amorphous As22Ga3Se38S37 by ML-hybrid DFT (HSE06) (remark: a learned potential made the glass) → estimated electronic band gap ignoring tail states 2.3 eV